These calculated values have been blurred a little, so none is exact.

For a crystalline Zr3ScC4 electrode on a-Al2O3 (remark: a learned potential made the glass), the approximate r2SCAN meta-GGA unrelaxed work of adhesion is 3.63 J m-2.
Our approximate r2SCAN meta-GGA estimate of the unrelaxed work of adhesion for crystalline Ru3Mo on amorphous Al2O3 with 2 O/nm² between them (remark: a learned potential made the glass) is 1.51 J m-2.
Turning to monolayer MoSi2N4 on Pt3Sn(111), the approximate r2SCAN+rVV10 rigid work of separation amounts to about 0.2 J m-2.
The entry for monolayer PbI2 on AuAl2(111) records the approximate r2SCAN+rVV10 rigid work of separation as about 0.7 J m-2.
For the unrelaxed work of adhesion for crystalline W3YN4 on amorphous HfO2 with 4.5 O/nm² between them (remark: a learned potential made the glass), the approximate r2SCAN meta-GGA value is 4.36 J m-2.
The approximate r2SCAN meta-GGA unrelaxed work of adhesion for a NbV electrode on a-Al2O3 (remark: a learned potential made the glass) is 2.3 J m-2.
When a largely disordered IrSc electrode on a-HfSiO4, with 4.5 interfacial O atoms per nm² (remark: a learned potential made the glass) is treated with approximate r2SCAN meta-GGA, the unrelaxed work of adhesion is 3.06 J m-2.
When a Sc3Hf electrode on a-SiO2 (remark: a learned potential made the glass) is treated with approximate r2SCAN meta-GGA, the unrelaxed work of adhesion is about 4.40 J m-2.
Within the approximate r2SCAN meta-GGA approximation, the unrelaxed work of adhesion for crystalline HfC on amorphous Al2O3 (remark: a learned potential made the glass) takes the value about 1.33 J m-2.
For reference, the approximate r2SCAN+rVV10 rigid work of separation for ML α-In2Se3 (tetrahedral In down) contacted by Pt(110) (remark: the sheet didn't stay whole) is 2.44 J m-2.
For ML InSe contacted by RuO2(110), the rigid work of separation expected from approximate r2SCAN+rVV10 is about 0.1 J m-2.
The short answer is that the approximate r2SCAN meta-GGA unrelaxed work of adhesion for a CoW electrode on a-Al2O3 (remark: a learned potential made the glass) is 2.2 J m-2.
The approximate r2SCAN meta-GGA data give the unrelaxed work of adhesion for a Pt3Ta electrode on a-HfO2 (remark: a learned potential made the glass) as 2.47 J m-2.
For the unrelaxed work of adhesion for a largely disordered Ni3Hf electrode on a-HfO2 (remark: a learned potential made the glass), the approximate r2SCAN meta-GGA value is 3.90 J m-2.
In the approximate r2SCAN+rVV10 description of monolayer GeS on Ag(111), the rigid work of separation is about 1.65 J m-2.
For monolayer HfS2 on Td-MoTe2, the approximate r2SCAN+rVV10 rigid work of separation is 0.51 J m-2.
